{"compound": "crystalline Ti3MoN4/a-Al2O3", "method": "ML-r²SCAN", "remark": "a learned potential made the glass", "ideal work of separation with unrelaxed surfaces [J/m2]": 1.28}
{"compound": "crystalline NbPt/a-HfSiO4", "method": "ML-r²SCAN", "remark": "a learned potential made the glass", "ideal work of separation with unrelaxed surfaces [J/m2]": 2.20}
{"compound": "Tl3Ga/a-HfO2", "method": "ML-r²SCAN", "remark": "a learned potential made the glass", "ideal work of separation with unrelaxed surfaces [J/m2]": 0.39}
{"compound": "Pt3Lu on amorphous ZrO2", "method": "ML-r²SCAN", "remark": "a learned potential made the glass", "ideal work of separation with unrelaxed surfaces [J/m2]": 2.43}